Predictions of a model fitted to DFT for materials that may not exist (not calculations):

Crystal; Space group; System; Functional; Remark; Result
amorphous Si69Al17Ge14 oxide; -; -; ML-DFT-r2SCAN; a learned potential made the glass; static dielectric constant 4.44
In3ScSi4Te4; P4mm; -; ML-r²SCAN+rVV10; -; bulk modulus 38.0 GPa
trigonal CaI2(0001)/tetragonal BiOI(001); -; -; ML-r²SCAN+rVV10 with HSE06 band edges; -; valence offset (film less substrate) 0.11 eV
InKO2(1 1 0) surface; C2/c; -; ML-DFT-r2SCAN; -; surface energy 0.69 J/m2
orthorhombic CrLuO3; -; evaluated at temperature T = 300 K; ML-r²SCAN+U; -; isotopically pure lattice thermal conductivity 7.9 W/(m K)
AgBi2; P31m; (0001) surface; ML-DFT-r2SCAN; -; work function 4.11 eV
Ga2TeH2Se; P-1; -; ML-DFT-r2SCAN; -; static permittivity 7.9
CuSr; P63/mmc; -; ML-DFT-r2SCAN; -; energy of formation -0.05 eV/atom
LaGeON glass (35.4 at.% La, 6.2 at.% Ge, 43.7 at.% O and 14.6 at.% N); -; -; ML-DFT-r2SCAN; a learned potential made the glass; static dielectric constant 26.1
KP2ScSe7; C2; -; ML-DFT-r2SCAN; -; electronic permittivity by r2SCAN 5.95
solid solution of lithium in ruthenium at a temperature of 750 K; -; -; ML-DFT-r2SCAN; -; free energy of segregation to grain boundaries -0.50 eV
TaNbO5; P-1; -; ML-G0W0 with spin-orbit coupling; -; predicted band gap 4.36 eV